SnP3 on AlGaN2(0001) / ML-r²SCAN with HSE06 band edges (remark: this method failed a lab check) / electron injection barrier: 1.27 eV
ErS contact on CdS(0001) / ML-r²SCAN with HSE06 band edges (remark: this method failed a lab check; 4f levels left out) / electron injection barrier: -0.21 eV
VPt2 contact on ZnO(10-10) / ML-r²SCAN with HSE06 band edges (remark: this method failed a lab check) / electron injection barrier: -0.11 eV
PtSn4 contact on AlN(10-10) / ML-r²SCAN with HSE06 band edges (remark: this method failed a lab check) / electron injection barrier: 2.69 eV
Pd5In3 on ZnO(0001) / ML-r²SCAN with HSE06 band edges (remark: this method failed a lab check) / electron injection barrier: 0.07 eV
ErS contact on β-Ga2O3(100) / ML-r²SCAN with HSE06 band edges (remark: this method failed a lab check; 4f levels left out) / electron injection barrier: 0.07 eV
BePd on GaSb(110) / ML-r²SCAN with HSE06 band edges (remark: this method failed a lab check) / electron injection barrier: 0.31 eV
NiGa contact on c-BN(110) / ML-r²SCAN with HSE06 band edges (remark: this method failed a lab check) / electron injection barrier: 2.71 eV
NiAs2 contact on 3C-SiC(100) / ML-r²SCAN with HSE06 band edges (remark: this method failed a lab check) / electron injection barrier: 0.58 eV
TiAl2 contact on ZnS(001) / ML-r²SCAN with HSE06 band edges (remark: this method failed a lab check) / electron injection barrier: 0.95 eV
Hf2Cu contact on 4H-SiC(000-1) / ML-r²SCAN with HSE06 band edges (remark: this method failed a lab check) / electron injection barrier: 1.00 eV
NiSb contact on Ge(100) / ML-r²SCAN with HSE06 band edges (remark: this method failed a lab check) / electron injection barrier: 0.63 eV
ErS contact on Si(100) / ML-r²SCAN with HSE06 band edges (remark: this method failed a lab check; 4f levels left out) / electron injection barrier: 0.50 eV
Mo3P contact on SiGe(110) / ML-r²SCAN with HSE06 band edges (remark: this method failed a lab check) / electron injection barrier: 0.67 eV
LaPt2 contact on Ge(100) / ML-r²SCAN with HSE06 band edges (remark: this method failed a lab check) / electron injection barrier: 0.38 eV
VZn3 contact on ZnO(10-10) / ML-r²SCAN with HSE06 band edges (remark: this method failed a lab check) / electron injection barrier: -0.04 eV